Rough figures, taken from calculations and perturbed at random.

With exchange and correlation described by approximate hybrid DFT (HSE06), the metastable charge-state transition level (3+/4+) under the CBM for a pair made of an aluminum-on-silicon substitution and silicon on the nitrogen site in β-Si$_{3}$N$_{4}$ (P6$_{3}$/m) (remark: Al_Si–Si_N(+4) may not be converged) is 5.03 eV.
In the approximate hybrid DFT (HSE06) description of N on O's site next to Ta on Hf's site in HfZrO4 (Pc, an ordered alloy), the charge-state transition level (2+/3+) referenced to the VBM is about 0.82 eV.
The approximate hybrid DFT (HSE06) result for the metastable charge-state transition level (−/0) under the CBM of a pair made of a sulfur-on-oxygen substitution and a nitrogen interstitial in baddeleyite-type HfO$_{2}$ (remark: S_O–N_i(0) can rearrange into a lower defect; S_O–N_i(-1) can rearrange into a lower defect; S_O–N_i can rearrange into a lower defect; a level of S_O–N_i may be missing) is 2.8 eV.
Density functional theory with approximate DFT (r2SCAN) puts the max. E$_{TS}$ over solute jumps for diffusion of the Ru$_\text{Ti}$-v$_\text{Ti}$ complex in Ti (P6$_{3}$/mmc, hcp) at 0.73 eV.
For Mg in place of Ga or In at the interface of In0.25Ga0.75As on GaAs(001) (0.78×10¹⁴ per cm²), the interfacial segregation energy relative to bulk In$_{0.25}$Ga$_{0.75}$As at the approximate DFT (r2SCAN) level of theory is 0.01 eV.
Q: What is the approximate hybrid DFT (HSE06) binding energy for E$_{F}$ at the CBM (positive = bound) for a pair made of a calcium-on-hafnium substitution and a fluorine interstitial in m-HfO$_{2}$ (remark: Ca_Hf–F_i can rearrange into a lower defect; F_i can rearrange into a lower defect)? A: -0.5 eV.
For a pair made of a tin-on-indium substitution and a missing oxygen atom in indium gallium zinc oxide (InGaZnO$_{4}$) (P2/m, ordered arrangement of the alloy atoms), we find the approximate hybrid DFT (HSE06) binding energy for neutral pair from neutral constituents (positive = bound) to be -0.03 eV.
